Formula	Symmetry	System	Theory	Remark	(+/0) CTL above the VBM [eV]
trigonal ordered Mg$_{0.5}$Hg$_{0.5}$Se	P3m1	H in an interstitial position (H$_{\mathrm{i}}$)	ML-DD-RSH-CAM	further charges may be stable	1.59
Mg6AsPN2	Pmn21	C on N's site	ML-HSE	further charges may be stable	0.25
monoclinic ordered CaSe$_{0.2}$S$_{0.8}$	C2/m	Mn-for-Ca substitution (MnCa)	ML-HSE	further charges may be stable	0.30
Dy3Ag3As4	I-43d	As on Ag's site	ML-r2SCAN+rVV10 with HSE06 band edges	further charges may be stable; 4f levels left out	0.62
orthorhombic MgCd$_2$S$_3$ (magnesium cadmium sulfide)	Imm2	In-for-Cd substitution (InCd)	ML-HSE	further charges may be stable	2.78
cubic Ca$_6$TiO$_8$ (calcium titanium oxide)	Fm$\bar{3}$m	N-for-O substitution (NO)	ML-r2SCAN with HSE06 band edges	further charges may be stable	1.52
monoclinic CdSe$_2$O$_5$	P2$_1$/c	vacant O site (VO)	ML-HSE	further charges may be stable	2.03
monoclinic ordered Sc$_{0.125}$Ga$_{0.875}$N	Cm	vanadium-for-Sc substitution	ML-HSE	further charges may be stable	2.20
Na8TaNb7O24	R3	O vacancy	ML-DD-RSH-CAM	further charges may be stable	5.27
cubic ZrTe$_2$O$_8$	P2$_1$3	Cl-for-O substitution (ClO)	ML-r2SCAN with HSE06 band edges	further charges may be stable	3.05
monoclinic TlBiPo$_2$	C2	vacant Bi site (VBi)	ML-r2SCAN with HSE06 band edges	further charges may be stable	0.16
Sr2Y5InSe11	Pnnm	V on Y's site	ML-HSE	further charges may be stable	0.11